Surrogate-model predictions

According to ML-predicted HSE06, a nearest-neighbor S_O–As_Hf pair in baddeleyite-type HfO2 (remark: shallow levels aren't counted) has a (5+/3+) CTL above the VBM of 1.38 eV.